Values estimated by a neural network:

ML-r2SCAN meta-GGA run on Ag2Y2O2SeS (P4mm) finished: distance to the next valence band = 0.001 eV
ML-r²SCAN+rVV10 run on C17H12FNO (P-1) finished: distance to the next valence band = 0.048 eV
ML-r²SCAN+rVV10 run on C38H32O4V4 (P-1) finished: distance to the next valence band = 0.014 eV
ML-r²SCAN+rVV10 run on H23C21SeO4 (P21) finished: distance to the next valence band = 0.014 eV
ML-r²SCAN+rVV10 run on Sn2MgAg2Cl8 (C2) finished: distance to the next valence band = 0.068 eV
ML-r²SCAN+rVV10 run on C13H12FIO3Se (P-1) finished: distance to the next valence band = 0.057 eV
ML-r2SCAN meta-GGA run on CdPuCaCs2O7 (C2) finished: distance to the next valence band = 0.106 eV
ML-r²SCAN+rVV10 run on RuOCl2 (C2/m) finished: distance to the next valence band = 0.087 eV